| formula | symmetry | case | functional | remark | E<sub>vac</sub> − E<sub>VBM</sub> [eV] |
|---|---|---|---|---|---|
| Ga4HfO8 | C2/m | (20-1) surface, from the bulk band edges | ML-DFT-r2SCAN | - | 9.10 |
| (0 0 1) CaV<sub>2</sub>O<sub>6</sub> surface | C2/m | from the bulk band edges | ML-DFT-r2SCAN | - | 7.37 |
| (1 0 0) BS<sub>2</sub> surface | P2<sub>1</sub>/c | from the bulk band edges | ML-DFT-HSE06 | - | 6.52 |
| BeReON2H | R3m | (0001) surface, from the bulk band edges | ML-r2SCAN+rVV10 | - | 2.97 |
| (1 3 1) FeC<sub>6</sub>H<sub>2</sub>O<sub>4</sub>V<sub>2</sub>·2H<sub>2</sub>O surface | P-1 | from the bulk band edges | ML-DFT-HSE06 | - | 6.17 |
| Sr10S19 | P42/n | (100) surface, from the bulk band edges | ML-DFT-r2SCAN | - | 4.35 |
| KLiCdH4 | P63 | (10-10) surface, from the bulk band edges | ML-DFT-HSE06 | - | 5.60 |
| (0 1 1) LuAlO<sub>3</sub> surface | Imma | from the bulk band edges | ML-DFT-r2SCAN | - | 6.74 |
| (0 1 0) K<sub>2</sub>NaTiF<sub>6</sub> surface | Immm | from the bulk band edges | ML-DFT-HSE06 | - | 4.77 |
| (1 0 1) Na<sub>2</sub>MgBr<sub>4</sub> surface | Pbam | from the bulk band edges | ML-DFT-r2SCAN | - | 6.90 |
| CsNd2CuS4 | Cmcm | (130) surface, from the bulk band edges | ML-DFT-r2SCAN | 4f levels left out | 4.14 |
| (1 0 1) BaCr<sub>2</sub>O<sub>2</sub> surface | I4<sub>1</sub>/amd | from the bulk band edges | ML-DFT-HSE06 | - | 2.61 |